Surrogate-model predictions

Compound  Space group  System  Method  Remark  Result
cubic BN  -  nearest-neighbour pair of a single Si atom replacing B and P occupying one B site  surrogate HSE06  -  pair binding energy at total charge +1 0.41 eV
α-Al2O3  -  single Na atom replacing Al immediately neighbouring a single Mn atom replacing Al  ML-estimated HSE06  -  binding energy (positive if they attract) (Mn_Al(-1) + Na_Al(-2) → Mn_Al–Na_Al(-3)) -0.87 eV
monoclinic ZrO2  P21/c  Ba_Zr-Ta_Zr pair  ML-HSE06  -  stabilization energy of the pair in Ba_Zr(0) + Ta_Zr(+1) → Ba_Zr–Ta_Zr(+1) 0.22 eV
α-BeO  -  1NN complex of Fe at an interstitial site with one Ti atom in place of a host Be atom  ML-HSE06  shallow levels aren't counted  transition level for 0/-1 relative to the VBM 8.18 eV